Rough figures, taken from calculations and perturbed at random

{"compound": "m-HfO2", "system": "substitutional nitrogen impurity at the oxygen site complexed with a substitutional silicon impurity at the hafnium site", "method": "approximate DFT-HSE06", "remark": "some electrons of N_O–Si_Hf(-2) may be the host's own", "(-1/-2) CTL below the CBM [eV]": 0.29}